Machine-learning estimates, not calculations

| Crystal | System | Functional | Kinetic barrier to long-range diffusion [eV] |
|---|---|---|---|
| orthorhombic YF3 | Ga atom at an interstitial site with charge +3 | surrogate r2SCAN | 1.66 |